Q: What does ML-r2SCAN give for orthorhombic Mg$_{2}$Mn$_{3}$ZnP$_{2}$N$_{2}$ (space group Pmn2$_{1}$, no. 31) (at T = 300 K)?
A: The lattice thermal conductivity without isotope scattering is 5.8 W/m·K.

Task: estimate the ML-r2SCAN+rVV10 result for trigonal MgGaBi (space group P3m1, no. 156).
Answer: formation energy -0.03 eV/atom

Task: estimate the ML-r2SCAN result for Sc18Zn3Te4Se2 (space group Ia-3) (remark: without LO-TO splitting).
Answer: top zone-centre optical mode 279 cm^-1

Task: estimate the ML-r2SCAN+U result for rhombohedral SrCa$_{3}$Cl$_{4}$O$_{2}$ (space group R3, no. 146).
Answer: shear modulus μ 19.7 GPa

Q: What does ML-RPBE give for the (112) face of tetragonal Sn$_{2}$Pd$_{5}$Au (space group P4/mmm, no. 123)?
A: The hydrogen adsorption energy calculated with the RPBE functional is -0.34 eV.

Q: What does ML-r2SCAN give for monoclinic Hf$_{3}$O$_{2}$S$_{4}$ (space group C2/m, no. 12)?
A: The static dielectric constant κ is 16.2.

Task: estimate the ML-r2SCAN+rVV10 result for P4mm BaTiO3(100) on I4/mmm Rb2CaH4(001), fit 2 (remark: this method failed a lab check).
Answer: work of separation 1.44 J/m2

Q: What does ML-r2SCAN+rVV10 give for amorphous 71.8SiO$_{2}$·15.4In$_{2}$O$_{3}$·12.8Ga$_{2}$O$_{3}$ (remark: a learned potential made the glass)?
A: The modulus of elasticity is 76 GPa.

Q: What does an ML model of the study of a defect (r2SCAN+rVV10, against HSE06's band edges) give for manganese on the titanium site in monoclinic Pb$_{2}$Ti$_{3}$O$_{8}$ (space group C2/m, no. 12) (remark: further charges may be stable)?
A: The E$_{f}$(defect) at E$_{F}$ = (E$_{V}$ + E$_{C}$)/2 for the most favorable chemical potentials is -0.22 eV.

Q: What does ML-r2SCAN give for rhombohedral Bi$_{6}$Cu$_{5}$ (space group R$\bar{3}$c, no. 167)?
A: The average linear thermal expansivity at room temperature is 18.0 ppm/K.

Q: What does ML-r2SCAN+rVV10 with HSE06 band edges give for tetragonal Ba$_{4}$Sb$_{2}$O(001) grown on cubic RbF(100)?
A: The valence band offset E$_{v}$(Ba$_{4}$Sb$_{2}$O) − E$_{v}$(RbF) is 5.96 eV.

Task: estimate the ML-r2SCAN result for triclinic MgHg$_{3}$As$_{16}$ (space group P1, no. 1).
Answer: formation energy -0.01 eV/atom